Properties predicted by machine learning for real and hypothetical materials.

1. amorphous silicon-sulfur (19 at.% Si and 81 at.% S): ML-r2SCAN+D3 (remark: a learned potential made the glass) energy of formation -0.3 eV/atom
2. monoclinic CaMg(AsO4)F (C2/c), Li_Mg: ML-r2SCAN with HSE06 band edges (remark: further charges may be stable) (0/-1) thermodynamic transition level above the valence band edge 1.8 eV
3. amorphous H52Si48 at 1.691 g/cm³: ML-r2SCAN+rVV10 (remark: a learned potential made the glass) formation energy E_f 0.2 eV/atom
4. Nb (P63/mmc), dilute Sr solute: ML-DFT-r2SCAN solution enthalpy referenced to the pure solute element 3.4 eV
5. a-La16.6Si15.2Al5.2O63: ML-DFT-r2SCAN (remark: a learned potential made the glass) predicted band gap including tail states 4.5 eV
6. triclinic Cr7TiO12 (P1): ML-DFT-HSE06 predicted bandgap energy 2.2 eV
7. Ti3AlC(110)/Ag2BaS2(0001) interface: ML-r2SCAN+rVV10 (remark: this method failed a lab check) W_sep 3.1 J/m²
8. orthorhombic Sc11Mg9Co4 (Cmmm): ML-DFT-r2SCAN plasma frequency ω_p 2.2 eV
9. rhombohedral AgB6P3S5 (R3): ML-DFT-r2SCAN hole effective mass m_h* 1.2 m_e
10. a-Al30.6Nb6.7O62.7: ML-r2SCAN with HSE06's shift (remark: a learned potential made the glass; this method failed a lab check) predicted Tauc bandgap E_g 4.5 eV
11. RbSmO2(10-14) contacted by Mo3Ga(110): ML-r2SCAN+rVV10 with HSE06 band edges (remark: this method failed a lab check; 4f levels left out) Schottky barrier to the conduction band 0.9 eV
12. Zn in hcp Co at 550 K: ML-DFT-r2SCAN ΔG_seg (bulk → GB) -0.1 eV
13. P63/mmc InSe(0001) on P4/nmm LaOF(101): ML-r2SCAN+rVV10 with HSE06 band edges barrier height for holes going from the film to the substrate 1.0 eV
14. orthorhombic Y3SbSe6 (Cmc21), Fe_Y: an ML model of the study of a defect (r2SCAN+rVV10, against HSE06's band edges) (remark: further charges may be stable) defect formation energy at mid-gap under the most favorable growth conditions 0.9 eV
15. Fe2VO5 (P4122): ML-r2SCAN+U shear modulus 67 GPa
16. La3Co7Cu2 (Pmn21): ML-DFT-r2SCAN plasma frequency ω_p 1.8 eV